According to ML-r²SCAN, YBa₂SbO₆ (Fm-3m) has a stiffness coefficient c12 of 73 GPa. According to ML-r²SCAN, LaRuReN (lanthanum ruthenium rhenium nitride) (P4/nmm) has a stiffness coefficient c12 of 153 GPa. At the ML-r²SCAN level, NaLiFe₂F₆ (sodium lithium iron fluoride) (Cmc2₁) shows a stiffness coefficient c12 of 47 GPa. At the ML-r²SCAN level, Ca₅Au₄Si (calcium gold silicide) (P4/mmm) shows a stiffness coefficient c12 of 40 GPa. According to ML-r²SCAN, Pt₆Pd₆AlY₁₀Ba (P-3m1) has a stiffness coefficient c12 of 72 GPa. According to ML-r²SCAN, Sc2Ni2Ir (C2/m) has a stiffness coefficient c12 of 123 GPa. At the ML-r²SCAN level, Fe₂Si₂Ni₂Sn₁₄Pt (P4mm) shows a stiffness coefficient c12 of 53 GPa. According to ML-r2SCAN+rVV10, BaCaBeP₂ (barium calcium beryllium phosphide) (Cmc2₁) has a stiffness coefficient c12 of 32 GPa. At the ML-r²SCAN level, Ho₆P₃SeO₂ (C2/m) shows a stiffness coefficient c12 of 50 GPa. According to ML-r²SCAN, intermetallic Sc₂TiZn (P4/mmm) has a stiffness coefficient c12 of 38 GPa. According to ML-r²SCAN, intermetallic La₃Pr₃Fe₂Cu (Immm) has a stiffness coefficient c12 of 26 GPa. At the ML-r²SCAN level, CrB₃ (chromium boride) (R-3m) shows a stiffness coefficient c12 of 97 GPa.